Surrogate-model predictions

2H-WS2 (P63/mmc), Cl replacing a S atom paired with Se at a S site by ML-predicted HSE06 => binding energy (positive if they attract) (Cl_S(0) + Se_S(0) → Cl_S–Se_S(0)) -0.04 eV
monoclinic HfO₂ (P2₁/c), vanadium interstitial neighboring yttrium on the hafnium site by estimated hybrid DFT (HSE06) => binding energy (positive if they attract) (Y_Hf(-1) + vanadium_i(-1) → Y_Hf–vanadium_i(-2)) 0 eV
rutile SnO2, complex of a Ga_Sn substitution and interstitial Cu by ML-predicted HSE06 => binding energy (positive if they attract) (Fermi level at the valence band's top) 0.84 eV
bixbyite In2O3 (Ia-3), B_In-Mo_In complex by estimated HSE06 => complex binding energy for total charge +1 0.33 eV
α-Al2O3, Ge on Al's site next to In on Al's site by ML-estimated HSE06 => Fermi-level-dependent binding energy at mid-gap 0.06 eV
rock-salt MgO, interstitial K adjacent to Al substituting for Mg by ML-HSE06 => binding energy in the neutral charge state 0.06 eV
diamond-cubic Ge (Fd-3m), first-neighbour pair formed by one F atom in an interstitial position and Co at an interstitial site by ML-HSE06 => binding energy for Co_i(+1) + F_i(-1) → Co_i–F_i(0) 0.52 eV
wurtzite ZnO, interstitial O with the Cu_i defect as its nearest neighbour by ML-HSE06 => binding energy for Cu_i(+1) + O_i(0) → Cu_i–O_i(+1) 0.29 eV
zinc-blende GaAs, Cu_Ga substitution paired with substitutional fluorine on the arsenic sublattice by surrogate HSE06 => binding energy with pair and constituents neutral 2.78 eV
hexagonal La2O3 (P-3m1), single C atom replacing La and a single Zn atom replacing La side by side by estimated HSE06 => binding energy for C_La(+1) + Zn_La(+1) → C_La–Zn_La(+2) 1.09 eV
wurtzite BeO, In on Be's site next to Zr on Be's site by estimated HSE06 => fixed-charge binding energy (q = +3) -1.37 eV
wurtzite GaN, nearest-neighbour configuration of the Na interstitial and the Si-on-Ga substitution by ML-estimated HSE06 => fixed-charge binding energy (q = +2) -0.49 eV
monoclinic ZrO2, Si substituting for O and Ga occupying one Zr site side by side by surrogate HSE06 => charge-conserving binding energy for Ga_Zr(-1) + Si_O(-2) → Ga_Zr–Si_O(-3) 0.86 eV
CuAu-I ordered InGaAs2 (P-4m2), nearest-neighbor pair of an Y atom occupying a Ga site and Nb at an In site, an ordered alloy by ML-HSE06 => reaction energy gain for Nb_In(+2) + Y_Ga(0) → Nb_In–Y_Ga(+2) 0.11 eV
Cu2O (Pn-3m), substitutional Br on the O site as a nearest neighbour of Ti on the Cu sublattice by ML-estimated HSE06 => binding energy (positive if they attract) (between neutral defects) 1.61 eV
4H-SiC, single Sn atom replacing Si immediately neighbouring substitutional As on the Si site by surrogate HSE06 => binding energy with pair and constituents neutral -0.03 eV
w-AlN, nearest-neighbour configuration of a single Zn atom replacing Al and Zn substituting for Al by estimated HSE06 => binding energy (positive if they attract) (Zn_Al(0) + Zn_Al(0) → Zn_Al–Zn_Al(0)) 0.17 eV
silicon, substitutional Pd on the Si sublattice paired with Se replacing a Si atom by ML-estimated HSE06 => binding energy of the pair in charge state 0 1.48 eV
hexagonal GeO2, Mg in place of one Ge atom paired with Si on the O site by ML-HSE06 => binding energy of the complex formed via Mg_Ge(0) + Si_O(+4) → Mg_Ge–Si_O(+4) 7.1 eV
monoclinic Ga2O3, Se occupying one O site directly beside the Se-on-O substitution by estimated HSE06 => defect-pair binding energy for Se_O(0) + Se_O(+2) → Se_O–Se_O(+2) 0.91 eV
beta-Si3N4 (P63/m), Ca on Si's site next to Ge on Si's site by estimated HSE06 => binding energy (positive if they attract) (Ca_Si(+1) + Ge_Si(0) → Ca_Si–Ge_Si(+1)) 0.21 eV
zinc-blende BN, Li on the B sublattice immediately neighbouring the Zn-on-B substitution by ML-HSE06 => binding energy (positive if they attract) (Fermi level at mid-gap) -1.45 eV
zinc-blende CdTe, Cl on Te's site next to interstitial Fe by ML-predicted HSE06 => energy released by the reaction Cl_Te(+1) + Fe_i(+1) → Cl_Te–Fe_i(+2) -0.14 eV
α-quartz SiO2, interstitial Be atom and C on the O sublattice side by side by ML-estimated HSE06 => defect-pair binding energy for C_O(0) + Be_i(+2) → C_O–Be_i(+2) 0.74 eV